| Compound | Functional | Remark | Result |
|---|---|---|---|
| zirconium-germanium-tellurium-sulfur glass (10 at.% Zr, 14 at.% Ge, 18 at.% Te and 58 at.% S) | ML-r2SCAN with HSE06's shift | a learned potential made the glass; this method failed a lab check | estimated Tauc band gap 1.39 eV |
| Si28.5Mg12.2O39.8N19.6 glass | ML-r2SCAN+rVV10 | a learned potential made the glass | Young's modulus E 130 GPa |